Rough figures, taken from calculations and perturbed at random

{"compound": "HfZrO4", "space_group": "Pc", "system": "La substituting for Hf paired with the O vacancy, an ordered alloy", "method": "approximate HSE06", "pair binding energy (La_Hf(-1) + v_O(-2) → La_Hf–v_O(-3)) [eV]": 0.38}